Machine-learning estimates for possibly hypothetical materials (not calculations)

Tb$_{3}$InS$_{6}$ in Pnnm, temperature: 300 | ML-r2SCAN+rVV10 | average lattice thermal conductivity κ$_{L}$ at room temperature without isotope scattering (Boltzmann transport equation, r2SCAN): 1.74 W m⁻¹ K⁻¹
Y in Im-3m, dilute Hf solute | ML-DFT (r2SCAN) | heat of solution with respect to the pure elemental solute: 0.72 eV
germanium-arsenic-sulfur glass (19 at.% Ge, 28 at.% As and 53 at.% S) | an ML model of a learned potential | dens.: 3.05 g/cm3
Ba$_{3}$Ag$_{2}$O$_{5}$ in Pbca, temperature: 300 | ML-DFT (r2SCAN) | average lattice thermal conductivity κ$_{L}$ at room temperature without isotope scattering (Boltzmann transport equation, r2SCAN): 2.14 W m⁻¹ K⁻¹
rhombohedral bismuth selenide (0001)/trigonal MgBe$_{2}$N$_{2}$(0001) | ML-r2SCAN+rVV10 with HSE06 band edges | hole barrier from the film into the substrate: -0.32 eV
Cu$_{6}$Si$_{6}$Ge$_{2}$S in R$\bar{3}$ | ML-DFT (r2SCAN) | predicted electronic band gap: 0.00 eV
tungsten-indium-tellurium glass (60 at.% W, 12 at.% In and 28 at.% Te) | ML-r2SCAN+rVV10 (remark: a learned potential made the glass) | formation energy: 0.30 eV atom⁻¹
amorphous Hf0.8Dy0.2O1.63N0.18 on GaN | ML-r2SCAN with hybrid band edges (remark: a learned potential made the glass; this method failed a lab check; 4f levels left out) | electron barrier from the semiconductor into the insulator: 1.58 eV